Q: What does ML-r2SCAN+rVV10 give for a film of W(100) [Im-3m] on cubic ZrO2(111) (remark: this method failed a lab check)?
A: The work of separation is 2.3 J/m².

Q: What does ML-r2SCAN+rVV10 give for a film of tetragonal InGaP2(112) [zincblende (110)] on cubic AgSbF6(110) (remark: this method failed a lab check)?
A: The work of separation is 0.8 J/m².

Task: estimate the ML-r2SCAN+rVV10 result for Fd-3m MgSc2S4(100) on P63/mmc K3As(0001) (remark: this method failed a lab check).
Answer: work of separation 0.8 J/m²

Q: What does ML-r2SCAN+rVV10 give for a film of cubic AlSb(111)B on hexagonal Nb2GaC(0001) (remark: this method failed a lab check)?
A: The work of separation is 3.2 J/m².

Task: estimate the ML-r2SCAN+rVV10 result for Cc Cu2SiS3(010) on I4/mmm CsAuCl3(100), fit 2 (remark: this method failed a lab check).
Answer: work of separation 0.4 J/m²

Q: What does ML-r2SCAN+rVV10 give for a film of triclinic HfZrO4(101) [baddeleyite (-101)] on orthorhombic Zr3AlN(010) (remark: this method failed a lab check)?
A: The work of separation is 2.7 J/m².

Task: estimate the ML-r2SCAN+rVV10 result for Pnma SrZnO2(101) on Fm-3m Co2MnSn(100), fit 2 (remark: this method failed a lab check).
Answer: work of separation 1.9 J/m²

Q: What does ML-r2SCAN+rVV10 give for a film of hexagonal PbI2(0001) [4H polytype] on orthorhombic GeSe(001) (remark: this method failed a lab check)?
A: The work of separation is 0.2 J/m².

Q: What does ML-r2SCAN+rVV10 give for a film of cubic BaS(100) on TiO2(101) [P4_2/mnm] (remark: this method failed a lab check)?
A: The work of separation is 0.7 J/m².

Q: What does ML-r2SCAN+rVV10 give for a film of hexagonal TaGe2(10-10) on cubic LaAlO3(110) (remark: this method failed a lab check)?
A: The work of separation is 1.7 J/m².

Q: What does ML-r2SCAN+rVV10 give for P63/mmc Mg(10-10) on Pna21 ZnSiN2(010) (remark: this method failed a lab check)?
A: The work of separation is 1.9 J/m².

Q: What does ML-r2SCAN+rVV10 give for a film of hexagonal WN(0001) on hexagonal MoTe2(0001), fit 2 (remark: this method failed a lab check)?
A: The work of separation is 1.5 J/m².

Q: What does ML-r2SCAN+rVV10 give for a film of cubic FeCo(110) on tetragonal Rb2CaH4(001), fit 2 (remark: this method failed a lab check)?
A: The work of separation is 0.7 J/m².

Task: estimate the ML-r2SCAN+rVV10 result for a film of cubic Th(100) on rhombohedral IrF3(0001) (remark: this method failed a lab check).
Answer: work of separation 5.7 J/m²

Q: What does ML-r2SCAN+rVV10 give for a film of orthorhombic NiB(110) on cubic Y3Al5O12(110) (remark: this method failed a lab check)?
A: The work of separation is 2.0 J/m².

Q: What does ML-r2SCAN+rVV10 give for a film of orthorhombic V6Si5(110) on trigonal SrMg2As2(10-11) (remark: this method failed a lab check)?
A: The work of separation is 1.2 J/m².

Q: What does ML-r2SCAN+rVV10 give for I-43d Bi4Ge3O12(100) on Pnma NaMgF3(010) (remark: this method failed a lab check)?
A: The work of separation is 0.7 J/m².

Task: estimate the ML-r2SCAN+rVV10 result for a film of monoclinic Ca3V2O8(100) on cubic MgIn2S4(100) (remark: this method failed a lab check).
Answer: work of separation 1.1 J/m²

Q: What does ML-r2SCAN+rVV10 give for a film of monoclinic InNbO4(010) on tetragonal SrZnF4(101) (remark: this method failed a lab check)?
A: The work of separation is 1.2 J/m².

Task: estimate the ML-r2SCAN+rVV10 result for Fm-3m BaO(100) on Pnma P2O5(100) (remark: this method failed a lab check).
Answer: work of separation 0.2 J/m²

Q: What does ML-r2SCAN+rVV10 give for a film of orthorhombic CuTe(001) on rhombohedral BaTiO3(11-20) (remark: this method failed a lab check)?
A: The work of separation is 0.3 J/m².

Task: estimate the ML-r2SCAN+rVV10 result for a film of hexagonal Ru(10-11) on hexagonal Hf3Al3C5(0001) (remark: this method failed a lab check).
Answer: work of separation 4.2 J/m²

Q: What does ML-r2SCAN+rVV10 give for a film of hexagonal MoP(10-11) on hexagonal WSe2(0001) (remark: this method failed a lab check)?
A: The work of separation is 0.9 J/m².

Task: estimate the ML-r2SCAN+rVV10 result for I41/amd MoB(001) on R-3m BaGeF6(11-20) (remark: this method failed a lab check).
Answer: work of separation 0.4 J/m²